# Neural-network predictions for possibly hypothetical materials (not calculations)

[ML-r²SCAN+rVV10] amorphous Ta2O5-TiO2-B2O3 (40 mol% TiO2 and 20 mol% B2O3, balance Ta2O5) (remark: a learned potential made the glass): elastic modulus = 85 GPa
[ML-r²SCAN+rVV10] amorphous Fe19P5S76 (remark: a learned potential made the glass): elastic modulus = 20.4 GPa
[ML-r2SCAN meta-GGA] amorphous Co71P13Si10Zr6 (remark: a learned potential made the glass; the modulus is about 15% above a fully relaxed glass's): elastic modulus = 167 GPa
[ML-r2SCAN meta-GGA] amorphous Co37Ti6Zr57 (remark: a learned potential made the glass; the modulus is about 15% above a fully relaxed glass's): elastic modulus = 80 GPa
[ML-r²SCAN+rVV10] amorphous HfO2-SiO2-ZnO (28 mol% SiO2 and 14 mol% ZnO, balance HfO2) (remark: a learned potential made the glass): elastic modulus = 115 GPa
[ML-r²SCAN+rVV10] amorphous Ge18Nb42Sb40 (remark: a learned potential made the glass): elastic modulus = 79 GPa
[ML-r²SCAN+rVV10] amorphous Ta0.76Al0.2Ti0.04O2.28 (remark: a learned potential made the glass): elastic modulus = 94 GPa
[ML-r²SCAN+rVV10] amorphous ZrO2-La2O3-Ta2O5-TiO2 (24.8 mol% TiO2, 15.7 mol% La2O3 and 15 mol% Ta2O5, balance ZrO2) (remark: a learned potential made the glass): elastic modulus = 107 GPa
[ML-r²SCAN+rVV10] amorphous Lu2O3/HfO2-doped ZnO (11.7 mol% Lu2O3 and 5.6 mol% HfO2) (remark: a learned potential made the glass): elastic modulus = 95 GPa
[ML-r²SCAN+rVV10] amorphous Zr0.47Al0.41La0.12OxNy (N/(N+O) = 0.43) (remark: a learned potential made the glass): elastic modulus = 139 GPa
[ML-r2SCAN meta-GGA] amorphous Fe30Ni55P15 (remark: a learned potential made the glass; the modulus is about 15% above a fully relaxed glass's): elastic modulus = 128 GPa
[ML-r²SCAN+rVV10] amorphous Si0.82Sr0.18O1.82 (remark: a learned potential made the glass): elastic modulus = 62 GPa
[ML-r²SCAN+rVV10] amorphous Nb2O5-WO3-TiO2-SiO2 (23.4 mol% WO3, 17.5 mol% TiO2 and 13.1 mol% SiO2, balance Nb2O5) (remark: a learned potential made the glass): elastic modulus = 57 GPa
[ML-r²SCAN+rVV10] amorphous WO3-Al2O3-HfO2-In2O3 (22.8 mol% HfO2, 12.6 mol% Al2O3 and 7.2 mol% In2O3, balance WO3) (remark: a learned potential made the glass): elastic modulus = 60 GPa
[ML-r²SCAN+rVV10] amorphous C81N19 (density 1.945 g/cm³) (remark: a learned potential made the glass): elastic modulus = 182 GPa
[ML-r²SCAN+rVV10] amorphous Sc96N4 oxynitride with 31% N (remark: a learned potential made the glass): elastic modulus = 145 GPa
[ML-r2SCAN meta-GGA] amorphous B18Co13Si69 (remark: a learned potential made the glass; the modulus is about 15% above a fully relaxed glass's): elastic modulus = 114 GPa
[ML-r²SCAN+rVV10] amorphous Ta0.75B0.25 (density 2.442 g/cm³) (remark: a learned potential made the glass): elastic modulus = 232 GPa
[ML-r²SCAN+rVV10] amorphous Al41Hf34La25 oxynitride with 83% N (remark: a learned potential made the glass): elastic modulus = 135 GPa
[ML-r²SCAN+rVV10] amorphous Ge71In29 oxide (remark: a learned potential made the glass): elastic modulus = 71 GPa
[ML-r²SCAN+rVV10] amorphous Ge19Te45Si36 (remark: a learned potential made the glass): elastic modulus = 30.9 GPa
[ML-r²SCAN+rVV10] amorphous Fe74B15N11 at 3.048 g/cm³ (remark: a learned potential made the glass): elastic modulus = 315 GPa
[ML-r²SCAN+rVV10] amorphous Ba67Cu25H8 (density 2.244 g/cm³) (remark: a learned potential made the glass): elastic modulus = 24.4 GPa
[ML-r²SCAN+rVV10] amorphous B62Co38 (density 2.316 g/cm³) (remark: a learned potential made the glass): elastic modulus = 265 GPa
[ML-r2SCAN meta-GGA] amorphous N58Ti42 (remark: a learned potential made the glass; the modulus is about 15% above a fully relaxed glass's): elastic modulus = 185 GPa
[ML-r²SCAN+rVV10] amorphous B0.78Si0.13Zn0.09O1.52 (remark: a learned potential made the glass): elastic modulus = 34.9 GPa
[ML-r2SCAN meta-GGA] amorphous B36Fe48Ta16 (remark: a learned potential made the glass; the modulus is about 15% above a fully relaxed glass's): elastic modulus = 217 GPa
[ML-r2SCAN meta-GGA] amorphous Fe37Hf9P54 (remark: a learned potential made the glass; the modulus is about 15% above a fully relaxed glass's): elastic modulus = 146 GPa
[ML-r2SCAN meta-GGA] amorphous B21Fe68Zr11 (remark: a learned potential made the glass; the modulus is about 15% above a fully relaxed glass's): elastic modulus = 157 GPa
[ML-r²SCAN+rVV10] amorphous Al5B73C3H19 (density 1.583 g/cm³) (remark: a learned potential made the glass): elastic modulus = 111 GPa
[ML-r²SCAN+rVV10] amorphous SiO2-Bi2O3-PbO (20.4 mol% PbO and 19.8 mol% Bi2O3, balance SiO2) (remark: a learned potential made the glass): elastic modulus = 50.2 GPa
[ML-r²SCAN+rVV10] amorphous Hf24S19Se29Te28 (remark: a learned potential made the glass): elastic modulus = 31.2 GPa